Machine-learning estimates, not calculations

{"formula": "alpha-quartz SiO2", "case": "Ba_Si-V_O pair", "xc": "ML-estimated HSE06", "binding energy with pair and constituents neutral [eV]": 6.13}
{"formula": "corundum (Al2O3)", "case": "Na atom occupying an Al site next to Sr substituting for Al", "xc": "ML-HSE06", "energy released by the reaction Na_Al(0) + Sr_Al(+1) → Na_Al–Sr_Al(+1) [eV]": 1.71}
{"formula": "monoclinic ZrO2", "case": "nearest-neighbor pair of S substituting for O and a Ge_Zr substitution", "xc": "ML-predicted HSE06", "stabilization energy of the pair in Ge_Zr(0) + S_O(0) → Ge_Zr–S_O(0) [eV]": 1.42}
{"formula": "Hf0.5Zr0.5O2 in hafnia's polar orthorhombic form, with Hf and Zr in alternate (001) planes", "case": "C on Zr's site next to Cu on Zr's site", "xc": "ML-HSE06", "neutral complex dissociation energy [eV]": 1.33}
{"formula": "wurtzite AlN", "sg": "P63mc", "case": "substitutional Fe on the Al site adjacent to one Na atom in an interstitial position", "xc": "estimated HSE06", "fixed-charge binding energy for Fe_Al(0) + Na_i(+1) → Fe_Al–Na_i(+1) [eV]": 0.16}
{"formula": "monoclinic HfO2", "sg": "P21/c", "case": "Na at an interstitial site and the Sc-on-Hf substitution on neighbouring sites", "xc": "ML-estimated HSE06", "binding energy (positive if they attract) (Fermi level at the conduction band's bottom) [eV]": 0.18}
{"formula": "rock-salt MgO", "case": "single Co interstitial directly beside F at an interstitial site", "xc": "ML-HSE06", "binding energy with pair and constituents neutral [eV]": 5.03}
{"formula": "zinc-blende GaAs", "case": "Ge_Ga-F_i complex", "xc": "ML-estimated HSE06", "binding energy associated with Ge_Ga(+1) + F_i(-1) → Ge_Ga–F_i(0) [eV]": 0.39}
{"formula": "zinc-blende CdTe", "case": "As_Te-O_i pair", "xc": "ML-predicted HSE06", "binding energy of the neutral pair [eV]": 0.56}
{"formula": "wurtzite BeO", "sg": "P63mc", "case": "substitutional La on the Be site with one B atom in place of a host Be atom as its nearest neighbour", "xc": "ML-predicted HSE06", "association energy for B_Be(-3) + La_Be(-1) → B_Be–La_Be(-4) [eV]": 2.46}
{"formula": "wurtzite GaN", "case": "interstitial Li beside substitutional Sn on the Ga sublattice", "xc": "ML-HSE06", "pair binding energy for a Fermi level at the valence band's top [eV]": -0.45}
{"formula": "silicon", "case": "interstitial H next to the Se_Si substitutional defect", "xc": "ML-HSE06", "binding energy at E_F = mid-gap [eV]": 1.44}
{"formula": "diamond-cubic Ge", "sg": "Fd-3m", "case": "complex of one Te atom in place of a host Ge atom and N at a site normally held by Ge at nearest-neighbour separation", "xc": "ML-estimated HSE06", "binding energy in the neutral charge state [eV]": 2.14}
{"formula": "monoclinic Ga2O3", "case": "1NN complex of W at a site normally held by Ga with the Ti_Ga substitutional defect", "xc": "ML-estimated HSE06", "binding energy (positive if they attract) (Ti_Ga(0) + W_Ga(+1) → Ti_Ga–W_Ga(+1)) [eV]": 0.01}
{"formula": "zinc-blende ZnSe", "sg": "F-43m", "case": "As occupying one Se site and substitutional Sr on the Zn site side by side", "xc": "estimated HSE06", "complex binding energy, As_Se(-1) + Sr_Zn(0) → As_Se–Sr_Zn(-1) [eV]": -0.05}
{"formula": "SiGe, ordered as zinc blende (the real alloy is random)", "case": "Mn atom at an interstitial site beside a Co_i interstitial", "xc": "estimated HSE06", "binding energy evaluated at the valence band's top [eV]": -0.14}
{"formula": "β-Si3N4", "case": "single B atom replacing Si with the La-on-Si substitution as its nearest neighbour", "xc": "ML-predicted HSE06", "Fermi-level-dependent binding energy at mid-gap [eV]": -0.06}
{"formula": "bulk hexagonal BN", "case": "N on B's site next to Ta on B's site", "xc": "ML-predicted HSE06", "complex binding energy, N_B(0) + Ta_B(+1) → N_B–Ta_B(+1) [eV]": 1.45}
{"formula": "cubic Y2O3", "sg": "Ia-3", "case": "first-neighbour pair formed by one Al atom in place of a host Y atom and C occupying one O site", "xc": "ML-HSE06", "binding energy (positive if they attract) (Al_Y(0) + C_O(+4) → Al_Y–C_O(+4)) [eV]": 2.44}
{"formula": "4H-SiC", "case": "Cl atom at an interstitial site paired with a Cu_i interstitial", "xc": "ML-predicted HSE06", "charge-conserving binding energy for Cl_i(-1) + Cu_i(+1) → Cl_i–Cu_i(0) [eV]": 1.14}
{"formula": "anatase titanium dioxide", "case": "complex of interstitial vanadium and O-site P", "xc": "estimated HSE", "Eb (positive = bound) for P(O)^3+ + vanadium(i)^3+ ⇌ (P(O)–vanadium(i))^6+ [eV]": -0.35}
{"formula": "A-La2O3", "case": "single Ca atom replacing La adjacent to Zr occupying one La site", "xc": "estimated HSE06", "fixed-charge binding energy for Ca_La(0) + Zr_La(+1) → Ca_La–Zr_La(+1) [eV]": 0.35}
{"formula": "α-SnO", "sg": "P4/nmm", "case": "Al_Sn-Sc_Sn pair", "xc": "ML-estimated HSE06", "charge-neutral pair binding energy [eV]": 0.65}
{"formula": "zircon (ZrSiO4)", "case": "nearest-neighbor pair of Cd in place of one Si atom and a C atom occupying an O site", "xc": "surrogate HSE06", "pair binding energy (C_O(+6) + Cd_Si(-2) → C_O–Cd_Si(+4)) [eV]": 5.05}